PuNaKO4 (Pm) / ML-r²SCAN shifted to the HSE06 gap / birefringence at long wavelengths 0.094